ML-RPBE gives a Cr₂Ge₅Ti₄(1 1 0) slab (Ibam, orthorhombic) a C adsorption energy (RPBE) of 1.83 eV.
ML-r²SCAN predicts that an Al₅AuBaPt(1 1 0) slab (Imm2, orthorhombic) has an energy of oxygen adsorption with the regularized-restored SCAN (r²SCAN) functional of -2.11 eV.
ML-r²SCAN predicts that a Ga₁₀Mg₂Ni₅V₃(0001) slab (P3̄m1, trigonal) has an energy of hydrogen adsorption with the regularized-restored SCAN (r²SCAN) functional of -0.39 eV.
an ML model of the study of adsorption in HSE06 (starting from r²SCAN's structures) gives a Ba₃Bi₄Pt₄(0 1 1) slab (Immm, orthorhombic) a HSE06 adsorption energy of CH₃ of 0.81 eV.
an ML model of the study of adsorption in HSE06 (starting from r²SCAN+rVV10's structures) predicts that an AlCuGa(101̄0) slab (P6̄m2, hexagonal) has a HSE06 adsorption energy of CO of -0.44 eV.
ML-RPBE gives a C₅Hf₃Sc₃(1 1 2̄) slab (C2/m, monoclinic) a C adsorption energy (RPBE) of 0.92 eV.
an ML model of the study of adsorption in HSE06 (starting from r²SCAN's structures) gives a PuTi₆(1 1 1) slab (Pm3̄m, cubic) a DFT-HSE06 adsorption energy of atomic nitrogen of -3.28 eV.
an ML model of the study of adsorption in HSE06 (starting from r²SCAN's structures) predicts that an Al₃Au₁₆Be₁₂Cu₂H₂Ir₁₀(0 1 0) slab (Cm, monoclinic) has a DFT-HSE06 adsorption energy of atomic oxygen of 1.59 eV.
an ML model of the study of adsorption in HSE06 (starting from r²SCAN's structures) gives the (130) surface of Hf3SiN (Cmcm) a DFT-HSE06 adsorption energy of atomic hydrogen of -1.53 eV.
ML-r²SCAN gives the (210) surface of TaMnFeSn (F-43m) an energy of hydrogen adsorption with the regularized-restored SCAN (r²SCAN) functional of -0.85 eV.
ML-RPBE predicts that the (010) surface of Ac4Y3Ru3O19 (P-1) has a H adsorption energy (RPBE) of -1.56 eV.
ML-RPBE predicts that a CaLa₂Se₄(1 0 0) slab (I4̄2d, tetragonal) has a C adsorption energy (RPBE) of 4.52 eV.